Approximate values: calculated results with some random noise added.

With exchange and correlation described by approximate DFT-r2SCAN, the (5+/4+) transition level above the valence band for the N_{O} defect in monoclinic O2Zr is 0.48 eV.
[approximate PBE0] The (−/2−) double acceptor level above the valence band for the V_{Hf} defect in HfO4Zr (Pc, ordered alloy) (remark: the host may rearrange around v_Hf(-1); v_Hf can rearrange into a lower defect) is 2.03 eV.
Modelling As on Ga's site next to In on Ga's site in zinc-blende GaAs (F-43m) with approximate DFT-HSE06, one finds that the (+/0) donor level above the valence band is about 0.93 eV.
We consider the Be_{Ga}-Li_{i} complex in beta-Ga2O3, for which the approximate DFT-HSE06 (+/0) donor level above the valence band is about 0.4 eV.
For the (2−/3−) triple acceptor level above the valence band for the C_{As}-V_{B} complex in c-AsB, the approximate DFT-HSE06 value is 1.66 eV.
With approximate DFT-r2SCAN, the (2+/+) double donor level above the valence band for interstitial C next to interstitial C in 4H-SiC (P63mc) is 0.21 eV.
For the In_{Hf}-Y_{Hf} complex in m-HfO2 (remark: the host may rearrange around In_Hf–Y_Hf(0)), the approximate DFT-r2SCAN (0/2−) transition level above the valence band is 0.4 eV.
We consider the F_{O}-Sn_{Si} complex in α-quartz O2Si, for which the approximate DFT-r2SCAN (+/0) donor level above the valence band is about 3.4 eV.
Within the approximate DFT-r2SCAN approximation, the (+/−) transition level above the valence band for the P_{N}-H_{i} complex in alpha-GaN takes the value 2.0 eV.
Approximate DFT-r2SCAN | the V_{Hf}-V_{O} complex in zircon-type HfO4Si | (2−/3−) triple acceptor level above the valence band | 3.9 eV
Approximate DFT-HSE06 predicts the (+/0) donor level above the valence band for Li on Ga's site next to Sn on Ga's site in beta-Ga2O3 (C2/m) to be 0.87 eV.
With the approximate DFT-HSE06 functional, the (+/0) donor level above the valence band for the C_{Si}-Cu_{i} complex in alpha-quartz O2Si (remark: C_Si–Cu_i can rearrange into a lower defect) works out to 5.1 eV.
